Estimates from a network trained on simulations for real and hypothetical materials:

zinc-blende MgTe, Pd interstitial (Pd$_{i}$), at the chemical potential limit most favorable to the defect
functional: ML-r²SCAN+rVV10 with HSE06 band edges
remark: further charges may be stable
E$_{form}$ (E$_F$ at midgap): 1.54 eV

Er(ClO$_4$)$_3$ [P6$_3$/m]
functional: ML-r²SCAN+rVV10
shear modulus of elasticity: 18.6 GPa

MoTa$_3$Se$_6$ (molybdenum tantalum selenide) [P6$_3$22]
functional: ML-r²SCAN
predicted bandgap energy: 0.00 eV

(1 1 0)-oriented ZrAl3ZnB4C3 surface [P1]
functional: an ML model of the study of adsorption in HSE06 (starting from r²SCAN's structures)
HSE06 adsorption energy of H: -0.79 eV